Sc₄Al₃Cu(310) [Im3̄m] by ML-r2SCAN => surface energy 1.56 J/m²